Formula & Space group & Case & Functional & Remark & Transition level above valence band (0/-1) [eV] \\
\hline
Ca₅Ta₄O₁₅ & P-3m1, No. 164 & Cr_Ta center & ML-r2SCAN with HSE06 band edges & further charges may be stable & 2.1 \\
BaGa₂O₄ & P2₁/c, No. 14 & Ga_Ba center & ML-r2SCAN with HSE06 band edges & further charges may be stable & 3.3 \\
SrY₂O₄ & Cmcm, No. 63 & N_O center & ML-r2SCAN with HSE06 band edges & further charges may be stable & 2.1 \\
SrSb₂O₄ & P4₂/mbc, No. 135 & Sr_Sb center & ML-HSE & further charges may be stable & 1.1 \\